However they are worded, all statements below give machine-learned estimates of the named method's results, not calculations or measurements. Some random noise has been added.

According to surrogate HSE, the binding energy (positive if they attract) (between neutral defects) for a Se substitutional on Ge neighboring a Pt interstitial in zincblende Si$_{0.5}$Ge$_{0.5}$ (ordered alloy) equals 1.5 eV.
Here the complex binding energy (energy released on pairing) for neutral pair from neutral constituents for Sn on Cu's site next to interstitial Al in Cu2O (Pn-3m) is given by surrogate HSE as 1.0 eV.
Modelling an extra Ru atom between lattice sites at the interface of Si (110) with an overlayer of PdSn4 (relaxed from COD 1536196) (remark: an idealized interface) with surrogate r²SCAN, one finds that the dopant segregation energy is about -1.5 eV.
The predicted interstitial detachment energy (cost of moving the added interstitial far from the cluster, all species neutral) for the defect in diamond cubic silicon made by adding one Zn atom in an interstitial position to a vacancy decorated with two Be on adjacent substitutional sites, using surrogate HSE, is 3.6 eV.
For reference, the surrogate HSE binding energy (positive = bound) for neutral pair from neutral constituents for a pair made of a nitrogen atom occupying an oxygen lattice site and lithium in an interstitial position in rhombohedral LaAlO$_{3}$ is about 3.4 eV.
Within the surrogate r2SCAN+rVV10 approximation, the relaxed work of separation for Al-terminated Ta2AlC (0001) covered first with B at a dose of 1.3e15 cm^-2 and then with In (101) (remark: this method has passed no lab check, and failed one on pairs that react) takes the value about 1.15 J m⁻².
Based on surrogate HSE, the binding energy (positive if they attract) (between neutral defects) for the Ni–W complex (Ni(i)–W(Ge)) in zinc-blende Si0.5Ge0.5 (chemically ordered alloy) is estimated at about 2.5 eV.
Next is the Ir (111)/YTaO4 (010) interface with 1/3 ML of Cl (remark: this method failed a lab check: a work of adhesion's change between two substrates), where surrogate r2SCAN+rVV10 puts the interfacial work of separation at 0.56 J m⁻².
We report the surrogate r2SCAN+rVV10 film-substrate work of separation (including relaxation, with the impurity remaining on the surface where it is more stable) for MoB2 (10-14) coated with RuAl (110), with B at 3/4 monolayer coverage at the boundary (remark: this method has passed no lab check, and failed one on pairs that react) as 3.6 J m⁻².
Turning to the platinum–gallium complex (PtAl–GaAl) in θ-Al2O3, the surrogate HSE pairing energy (neutral defects, > 0 is attractive) amounts to 0.4 eV.
For the binding energy of the complex for neutral pair from neutral constituents (> 0 is attractive) for a Co–Pt defect pair (CoZn–PtZn) in zinc(II) selenide, the surrogate HSE value is 1.2 eV.
For Bi on the Si sublattice sitting between the Os film and the Si (111) surface (remark: an idealized interface), the segregation energy (dopant energy at the best interface site minus that inside the semiconductor) at the surrogate r²SCAN level of theory is -0.66 eV.
Surrogate HSE predicts the full dissociation energy (cost of separating the cluster into a vacancy and individual dopants, all neutral) for the B2In2V complex in α-Ge to be 2.1 eV.
Using surrogate r²SCAN, we find that the interfacial dopant segregation energy for the Zn-on-Si substitution at the interface of Si (001) with an overlayer of Ga2O3 (remark: an idealized interface; a learned potential made the glass) is about -0.03 eV.
The surrogate r²SCAN work of adhesion (energy per area to part the interface into relaxed surfaces, leaving the impurity where the energy is lower) for Rh (001) bonded to LiNbO3 (11-20) with 3.7 atoms of O per square nanometre in between (remark: not checked against measurements) is 0.89 J m⁻².
